Machine-learning estimates, not calculations

1. corundum (Al2O3), La–W defect pair (La_Al–W_Al): estimated HSE E_b for La_Al^{0} + W_Al^{0} → (La_Al–W_Al)^{0} (isolated defects minus complex) 0.29 eV
2. baddeleyite-type HfO2, Be–N defect pair (Be_Hf–N_O): ML-predicted HSE (remark: shallow levels aren't counted) (2+/1+) thermodynamic transition level above the valence band edge 2.07 eV
3. monoclinic ZrO2, Co–F defect pair (Co_i–F_i): estimated HSE E_b for neutral pair from neutral constituents (isolated defects minus complex) 3.17 eV
4. 4H-SiC (P6_3mc, hexagonal), Cl–Mn defect pair (Cl_i–Mn_i): ML-predicted HSE E_b for Cl_i^{1+} + Mn_i^{2+} → (Cl_i–Mn_i)^{3+} (isolated defects minus complex) -0.21 eV
5. tetragonal SnO2 (P4_2/mnm, tetragonal), Br_i migration, rutile, q=+1: ML-estimated r²SCAN migration barrier 0.52 eV
6. wurtzite GaN (P63mc), Ca on Ga's site next to Ti on Ga's site: ML-estimated HSE (remark: shallow levels aren't counted) (1+/0) thermodynamic transition level above the valence band edge 0.13 eV
7. Ge, Ni–Na defect pair (Ni_Ge–Na_i): surrogate HSE E_b for Fermi level at the valence band maximum (isolated defects minus complex) 0.27 eV
8. β-Ga2O3 (C2/m), Si on Ga's site next to Si on O's site: surrogate HSE (remark: shallow levels aren't counted) (1+/0) thermodynamic transition level below the conduction band edge 1.06 eV
9. anatase TiO2 (I4_1/amd, tetragonal), N–Sc defect pair (N_O–Sc_Ti): ML-HSE E_b for N_O^{7+} + Sc_Ti^{1-} → (N_O–Sc_Ti)^{6+} (isolated defects minus complex) 0.86 eV
10. β-Si3N4, Sn–Ti defect pair (Sn_Si–Ti_Si): estimated HSE E_b for neutral pair from neutral constituents (isolated defects minus complex) -0.02 eV
11. monoclinic HfZrO4 (Pc, monoclinic), Fe–vacancy defect pair (Fe_Zr–v_O), alloy in an ordered configuration: ML-predicted HSE E_b for Fe_Zr^{2-} + v_O^{2-} → (Fe_Zr–v_O)^{4-} (isolated defects minus complex) 0.6 eV
12. hexagonal La2O3, Cu–Li defect pair (Cu_La–Li_La): surrogate HSE E_b for Cu_La^{0} + Li_La^{1+} → (Cu_La–Li_La)^{1+} (isolated defects minus complex) 0.97 eV